{"formula": "monoclinic Sc2TiO5 (10-1) surface", "sg": "C2/c", "xc": "ML-DFT (r2SCAN)", "surface energy [J/m2]": 1.09}
{"formula": "Fddd RuAl2(001) on I41/a CaMoO4(101)", "xc": "ML-r²SCAN+rVV10", "remark": "this method failed a lab check", "work of separation [J/m²]": 0.84}
{"formula": "Fe2Pt8Ni", "sg": "C2/m", "xc": "ML-DFT (r2SCAN)", "plasma frequency [eV]": 3.68}
{"formula": "single-layer WSe2 contacted by Fe(110)", "xc": "ML-r²SCAN+rVV10 with HSE06 band edges", "remark": "this method failed a lab check", "electron barrier [eV]": 0.79}
{"formula": "trigonal Cu2NbF6", "sg": "P-31m", "case": "Cu–Nb antisite pair, charge: 0", "xc": "ML-DFT (r2SCAN)", "energy to exchange two nearby atoms [eV]": 2.01}
{"formula": "orthorhombic Ce2Ga5Pb", "sg": "Cmcm", "xc": "ML-DFT (r2SCAN)", "plasma frequency [eV]": 2.48}
{"formula": "glassy 68ZrO2-28.9HfO2-3.1Al2O3 (mol%)", "xc": "ML-r²SCAN with HSE06's shift", "remark": "a learned potential made the glass; this method failed a lab check", "predicted Tauc gap [eV]": 5.17}
{"formula": "orthorhombic Sr2Ag4In3", "sg": "Cmce", "xc": "ML-DFT (r2SCAN)", "plasma frequency [eV]": 3.88}
{"formula": "interface of In0.75Al0.25P with In0.875Ga0.125As0.6875P0.3125 grown on GaSb(001)", "xc": "ML-HSE06+SOC", "remark": "this method failed a lab check", "electron barrier from the first layer into the second [eV]": -0.59}
{"formula": "rhombohedral CaGeO3 (10-14) surface", "sg": "R-3", "case": "from the bulk band edges", "xc": "ML-r²SCAN+U", "ionization potential [eV]": 7.09}
{"formula": "Eu3MgO6", "sg": "P21/c", "xc": "ML-hybrid DFT (HSE06)", "predicted band gap [eV]": 0.26}
{"formula": "tetragonal NaAl7Ge", "sg": "P4/nmm", "case": "Na–Ge antisite pair, charge: 0", "xc": "ML-DFT (r2SCAN)", "energy to exchange two nearby atoms [eV]": 1.27}
{"formula": "Li2SiS3", "sg": "Cmc21", "xc": "ML-r²SCAN+rVV10", "formation energy [eV/atom]": -1.22}
{"formula": "Re3Bi electrode on amorphous ZrO2", "xc": "ML-DFT (r2SCAN)", "remark": "a learned potential made the glass", "unrelaxed work of separation [J/m²]": 0.18}
{"formula": "monoclinic SrTi2O5", "sg": "C2", "case": "vacancy-mediated Sr self-diffusion, ion charge: 2, path: the easiest", "xc": "ML-HSE06 on a learned potential's paths", "migration barrier [eV]": 2.56}
{"formula": "GaScN2", "sg": "Pna21", "xc": "ML-r²SCAN+rVV10", "bulk modulus [GPa]": 165}